{"formula": "In (101) contact to single-layer WSe2", "xc": "ML-r2SCAN+rVV10 with HSE06 band edges", "remark": "this method failed a lab check", "Schottky barrier Φ_n [eV]": 0.52}
{"formula": "PdBi2 contact to single-layer SnSe", "xc": "ML-r2SCAN+rVV10 with HSE06 band edges", "remark": "this method failed a lab check", "Schottky barrier Φ_n [eV]": 0.60}
{"formula": "Nb (110) contact to single-layer PbI2", "xc": "ML-r2SCAN+rVV10 with HSE06 band edges", "remark": "this method failed a lab check", "Schottky barrier Φ_n [eV]": 1.08}
{"formula": "NbS2 contact to single-layer h-BN", "xc": "ML-r2SCAN+rVV10 with HSE06 band edges", "remark": "this method failed a lab check", "Schottky barrier Φ_n [eV]": 3.93}
{"formula": "monolayer GeS on Pd(110)", "xc": "ML-r2SCAN+rVV10 with HSE06 band edges", "remark": "this method failed a lab check", "Schottky barrier Φ_n [eV]": 1.14}
{"formula": "TaC (100) contact to single-layer BiOCl", "xc": "ML-r2SCAN+rVV10 with HSE06 band edges", "remark": "this method failed a lab check", "Schottky barrier Φ_n [eV]": -0.49}
{"formula": "VS2 contact to single-layer Bi2Se3", "xc": "ML-r2SCAN+rVV10 with HSE06 band edges", "remark": "this method failed a lab check", "Schottky barrier Φ_n [eV]": 0.09}
{"formula": "TaN (100) contact to single-layer antimonene", "xc": "ML-r2SCAN+rVV10 with HSE06 band edges", "remark": "this method failed a lab check", "Schottky barrier Φ_n [eV]": 0.77}
{"formula": "monolayer SnSe on Sn(101)", "xc": "ML-r2SCAN+rVV10 with HSE06 band edges", "remark": "this method failed a lab check", "Schottky barrier Φ_n [eV]": 0.74}
{"formula": "Ga (010) contact to single-layer SnS2", "xc": "ML-r2SCAN+rVV10 with HSE06 band edges", "remark": "this method failed a lab check", "Schottky barrier Φ_n [eV]": 0.77}
{"formula": "NbN (100) contact to single-layer PtS2", "xc": "ML-r2SCAN+rVV10 with HSE06 band edges", "remark": "this method failed a lab check", "Schottky barrier Φ_n [eV]": 0.89}
{"formula": "Pb (111) contact to single-layer MoTe2", "xc": "ML-r2SCAN+rVV10 with HSE06 band edges", "remark": "this method failed a lab check", "Schottky barrier Φ_n [eV]": 0.44}
{"formula": "Hf (0001) contact to single-layer SnO", "xc": "ML-r2SCAN+rVV10 with HSE06 band edges", "remark": "this method failed a lab check", "Schottky barrier Φ_n [eV]": 1.60}
{"formula": "AuAl2 (111) contact to single-layer MoSSe (Se side down)", "xc": "ML-r2SCAN+rVV10 with HSE06 band edges", "remark": "this method failed a lab check", "Schottky barrier Φ_n [eV]": 0.73}
{"formula": "WSi2 (110) contact to single-layer GaSe", "xc": "ML-r2SCAN+rVV10 with HSE06 band edges", "remark": "this method failed a lab check", "Schottky barrier Φ_n [eV]": 0.68}
{"formula": "Fe (100) contact to single-layer arsenene", "xc": "ML-r2SCAN+rVV10 with HSE06 band edges", "remark": "this method failed a lab check", "Schottky barrier Φ_n [eV]": 0.86}